Crystal; Symmetry; Theory; low-frequency dielectric constant
orthorhombic Ti4Nd3O12; Pnma; ML-r2SCAN+U and HSE06; 39.2
triclinic Mo3La4O12; P-1; ML-r2SCAN+U+rVV10 and HSE06; 21.5
Ga16Si8S7O; I-42d; ML-r2SCAN and r2SCAN+rVV10; 13.9
rhombohedral WHg3OF10; R-3; ML-r2SCAN and r2SCAN+rVV10; 12.3
monoclinic In5Tb3Se12; P2_1/m; ML-HSE06; 19.5
trigonal ordered W0.25Mo0.75SeS; P3m1; ML-r2SCAN and r2SCAN+rVV10; 12.2
monoclinic SnSbOSe2; C2/m; ML-HSE06+D3; 62.9
triclinic KBe2(SO3)2(OH)·H2O; P-1; ML-r2SCAN and r2SCAN+rVV10; 5.35
orthorhombic In3Nb8Li21O24; Cmme; ML-r²SCAN; 17.6
orthorhombic Rb3P2AsF12; Pna2_1; ML-r²SCAN; 6.13
trigonal CoNaS2; P-3m1; ML-r2SCAN and r2SCAN+rVV10; 11.1
triclinic Pb3Na4Rb2O6; P-1; ML-r²SCAN; 9.5